Estimated by a model fitted to DFT

- InGaAs2 [P-4m2], I on As moving with a neighbouring V_As in the +3 charge state, ordered zinc-blende: surrogate r2SCAN migration barrier 2.49 eV
- α-quartz SiO2 [P3221], B in place of one Si atom paired with I in place of one O atom: ML-estimated HSE06 stabilization energy of the pair in B_Si(0) + I_O(+2) → B_Si–I_O(+2) 3.22 eV
- wurtzite ZnO, Mn_i with charge +3: ML-r2SCAN migration barrier 0.87 eV
- α-Al2O3 [R-3c], nearest-neighbour pair of the Na_Al substitutional defect and one Y atom in place of a host Al atom: ML-HSE06 fixed-charge binding energy for Na_Al(-1) + Y_Al(0) → Na_Al–Y_Al(-1) 0.41 eV
- wurtzite BeO, interstitial Cl next to interstitial F: ML-predicted HSE06 charge-conserving binding energy for Cl_i(-1) + F_i(-3) → Cl_i–F_i(-4) 0.4 eV
- litharge-type SnO, -1 state of interstitial As atoms: ML-predicted HSE06 migration barrier 0.89 eV
- monoclinic HfO2 [P21/c], Zr on the Hf site beside Ni at a Hf site: ML-HSE06 (remark: shallow levels aren't counted) (0/-1) level measured from the valence band maximum 1.54 eV
- 4H-SiC, single Be atom replacing Si next to N at a site normally held by Si: ML-HSE06 (remark: shallow levels aren't counted) position of the +1/0 level above the VBM 0.02 eV
- 2H-AlN, Sn_Al-C_i complex: surrogate HSE06 (remark: shallow levels aren't counted) transition level for 0/-1 relative to the VBM 3.22 eV
- bixbyite In2O3, O_In-Sr_In complex: estimated HSE06 binding energy (positive if they attract) (between neutral defects) 2.84 eV
- C [Fd-3m], Pd atom occupying a C site paired with a Sc atom occupying a C site: ML-HSE06 binding energy (positive if they attract) (between neutral defects) 4.24 eV
- GaN [P63mc], interstitial iron diffusion, wurtzite, charge +3: estimated HSE06 energy barrier for diffusion (excluding formation) 1.63 eV
- HfZrO4 [Pc], S on O's site next to Te on O's site, an ordered alloy: ML-HSE06 (remark: shallow levels aren't counted) transition level above valence band (+6/+4) 1.22 eV
- BN [P63/mmc], migration of interstitial ruthenium, hexagonal, charge +1: ML-estimated r2SCAN diffusion barrier 0.5 eV
- crystalline InGaZnO4, with Ga and Zn ordered in rows, nearest-neighbor pair of an In vacancy and O on the Ga site: ML-predicted HSE06 (remark: shallow levels aren't counted) transition level above valence band (0/-1) 1.05 eV
- cuprite Cu2O, interstitial Mo atom with charge +2: ML-estimated HSE06 rate-limiting migration barrier 1.14 eV
- β-Ga2O3 [C2/m], interstitial Fe as a nearest neighbour of the F_i defect: ML-estimated HSE06 energy released by the reaction F_i(-1) + Fe_i(+1) → F_i–Fe_i(0) 0.7 eV
- germanium, complex of one P atom in place of a host Ge atom and interstitial Li at nearest-neighbour separation: ML-HSE06 charge-neutral pair binding energy 0.02 eV
- silicon, nearest-neighbor pair of a Na atom at an interstitial site and a Mn interstitial: ML-HSE06 (remark: shallow levels aren't counted) +2/+1 charge-state transition energy above the VBM 0.65 eV
- zinc-blende GaAs, Ag on Ga's site next to Be on Ga's site: ML-predicted HSE06 binding energy of the 0 complex 0.18 eV
- tetragonal ZrO2, Co(i)^0: ML-estimated r2SCAN migration enthalpy 1.44 eV
- cubic CeO$_{2}$, vanadium interstitial adjacent to a substitutional zirconium impurity at the cerium site: ML-estimated HSE06 (remark: shallow levels aren't counted) transition level above valence band (0/-1) 3.35 eV
- β-Si3N4, Be_Si-Y_Si pair: estimated HSE06 binding energy (positive if they attract) (Be_Si(0) + Y_Si(0) → Be_Si–Y_Si(0)) 1.77 eV
- hexagonal La2O3, C on La's site next to Cd on La's site: surrogate HSE06 (remark: shallow levels aren't counted) thermodynamic charge transition level (+1/0) from the valence band 0.97 eV
- CdTe [F-43m], mobile interstitial Ta in charge state +1, zinc-blende: ML-estimated r2SCAN migration enthalpy 0.97 eV
- ZrSiO4, +1 state of In atom at an interstitial site, zircon-type: estimated HSE06 kinetic barrier to long-range diffusion 0.2 eV
- bixbyite Y2O3, Se on O's site next to interstitial C: estimated HSE06 (remark: shallow levels aren't counted) ε(+1/0) above the valence band maximum 2.85 eV
- rutile (TiO2), P occupying one O site and the Nb_Ti substitutional defect on neighbouring sites: estimated HSE06 binding energy of the +6 complex -0.04 eV